Machine-learning estimates, not calculations

{"formula": "diamond cubic Si", "case": "Ag substituting for Si next to a F atom at an interstitial site", "xc": "surrogate HSE06", "energy lowering upon pairing, Ag_Si(0) + F_i(+1) → Ag_Si–F_i(+1) [eV]": 0.76}